All values below are estimates from a machine-learned model of what the named method would give, not calculations or measurements. Some random noise has been added.

In surrogate HSE06, the neutral complex binding energy associated with one S atom in place of a host O atom as a nearest neighbour of the S_O substitutional defect in α-Al2O3 is about -0.5 eV.
Using surrogate HSE06, we find that the pair stabilization energy (energy saved by combining two neutral defects into a neutral complex) for a single Al atom replacing Ge immediately neighbouring one C atom in an interstitial position in germanium is about 1.4 eV.
Here the pair stabilization energy (energy saved by combining two neutral defects into a neutral complex) for a single Br atom replacing S and an extra Li atom on the monolayer on neighbouring sites in monolayer MoS2 is given by surrogate HSE06 as 1.1 eV.
The best-site segregation energy that surrogate r2SCAN assigns to In on a host lattice site at an interface site in the amorphous Ta0.7La0.3O2.2/Si(001) stack (remark: an idealized interface; a learned potential made the glass) is 0.26 eV.
The value we adopt for the surrogate HSE06 binding energy (cost of moving the two defects far apart, all species neutral) of interstitial Zn immediately neighbouring Sb on the O sublattice in SrTiO3 is 2.5 eV.
With exchange and correlation described by surrogate HSE06, the neutral-pair binding energy for F at an interstitial site immediately neighbouring a single Zn interstitial in Si is 1.0 eV.
Property: neutral-pair binding energy; system: bulk 2H-WSe2 with a single As atom replacing Se sitting right next to one vanadium atom in an interstitial position; surrogate HSE06 value: 1.6 eV.
System: SiGe (F-43m) with the Al-on-Ge substitution sitting right next to Na on the Si sublattice; functional: surrogate HSE06; binding energy (drop in energy from two distant neutral defects to one neutral pair): about 1.1 eV.
Surrogate r2SCAN puts the interfacial segregation energy (energy at the preferred interface site, taking the semiconductor interior as zero) for interstitial Li where V3Ge (relaxed from COD 1538974) meets Si(001) (remark: an idealized interface) at -0.67 eV.
Modelling an extra N atom between lattice sites sitting between the Rh film and the Si(111) surface (remark: an idealized interface) with surrogate r2SCAN, one finds that the interfacial segregation energy is about -1.9 eV.
System: Ag(111) on ReB2(11-20) (rhenium diboride structure) with B at a dose of 9.4e14 cm^-2 where the two meet (remark: not checked against measurements); functional: surrogate r2SCAN; relaxed adhesion energy (work per area to split the interface, minimized over which surface keeps the impurity): about 1.2 J/m².
We consider an interface between Mo (bcc) and Si(111) containing the C interstitial (remark: an idealized interface), for which the surrogate r2SCAN best-site segregation energy (interface minus semiconductor interior) is about -2.6 eV.
For an interstitial Zr atom with the F_i defect as its nearest neighbour in BAs, the binding energy (drop in energy from two distant neutral defects to one neutral pair) expected from surrogate HSE06 is 1.65 eV.
Property: complex binding energy (sum of the two neutral formation energies minus that of the neutral pair); system: a complex of N occupying one Si site and interstitial Sc at nearest-neighbour separation in SiGe, ordered as zinc blende (the real alloy is random); surrogate HSE06 value: 2.5 eV.
According to surrogate r2SCAN, the interfacial work of separation for the NiAl(110)/V2C(111) (ζ-Fe2N structure) junction incorporating H at a coverage of 0.18 ML (remark: not checked against measurements) equals 2.2 J/m2.
The surrogate HSE06 functional places the pairwise binding energy for a defect pair in monolayer MoSe2 with an empty Se lattice site next to the Ag adatom (remark: all defects neutral) at 2.68 eV.
